Machine-learning estimates, not calculations

* V2C(111) (ζ-Fe2N structure)–TiN(001) interface: estimated r2SCAN+rVV10 (remark: this method has passed no lab check, and failed one on pairs that react) W_sep 3.03 J/m2
* I4/mmm VNi3(112)/Fm-3m Co(100) interface: estimated r2SCAN+rVV10 W_sep 4.84 J/m2
* Pm-3m SrTl(110)/I41/amd TbPO4(110) interface: estimated r2SCAN+rVV10 (remark: this method failed a lab check: work of separation) W_sep 0.92 J/m2
* Pnma TlF3(101)/I41/a SrWO4(112) interface: estimated r2SCAN+rVV10 W_sep 1.39 J/m2
* I4/m Nb4N5(001)/P-3m1 HfTe2(0001) interface: estimated r2SCAN+rVV10 W_sep 0.87 J/m2
* WB(110) (α-MoB structure)–Ga(010) interface: estimated r2SCAN+rVV10 (remark: this method has passed no lab check, and failed one on pairs that react) W_sep 2.37 J/m2
* I4/mmm In(101)/Pm-3m SrHg(100) interface: estimated r2SCAN+rVV10 W_sep 1.47 J/m2
* Cr(110) on ZnF2(100) (rutile structure): estimated r2SCAN+rVV10 (remark: this method has passed no lab check, and failed one on pairs that react) W_sep 2.07 J/m2